ML-r²SCAN+rVV10 gives SnTeS (P-1, no. 2) (temperature: 300) a mean κ_lat at room temperature with no phonon–isotope scattering (r2SCAN phonon BTE) of 1.38 W/m·K.
ML-r²SCAN predicts that Na2TeO4 (R-3, no. 148) (at 300 K) has an isotopically pure lattice thermal conductivity of 1.81 W/m·K.
ML-r²SCAN predicts that K4Ru(NO2)6 (R-3, no. 148) (at 300 K) has an isotopically pure lattice thermal conductivity of 0.98 W/m·K.
ML-r²SCAN+rVV10 predicts that Ti2Ga3Cu11Si3Te20 (P41, no. 76) (at 300 K) has an isotopically pure lattice thermal conductivity of 2.95 W/m·K.
ML-r²SCAN+rVV10 gives CuInGeS4 (I-4) (at 300 K) an isotopically pure lattice thermal conductivity of 7.7 W/m·K.
ML-r²SCAN predicts that K3Bi2NbV2O12 (Cc, no. 9) (temperature: 300) has a mean κ_lat at room temperature with no phonon–isotope scattering (r2SCAN phonon BTE) of 0.78 W/m·K.
ML-r²SCAN gives ordered Sr0.2Ca0.8S (C2/m, no. 12) (at 300 K) an isotopically pure lattice thermal conductivity of 9.0 W/m·K.
ML-r²SCAN+rVV10 predicts that RbGaSe2 (Cm, no. 8) has a mean κ_lat at room temperature with no phonon–isotope scattering (r2SCAN phonon BTE) of 0.90 W/m·K.
ML-r²SCAN gives BaCaO2 (Pnma) (at 300 K) an isotopically pure lattice thermal conductivity of 3.6 W/m·K.
ML-r²SCAN+rVV10 gives Zn3Ni6Ge3Sb4Te9S9 (C2/c) (at 300 K) an isotopically pure lattice thermal conductivity of 2.02 W/m·K.
ML-r²SCAN predicts that KBiNiTeO6 (Cc, no. 9) (temperature: 300) has a mean κ_lat at room temperature with no phonon–isotope scattering (r2SCAN phonon BTE) of 1.97 W/m·K.
ML-r²SCAN gives Sm3Cu3Sb4 (I-43d) (at 300 K) an isotopically pure lattice thermal conductivity of 2.55 W/m·K.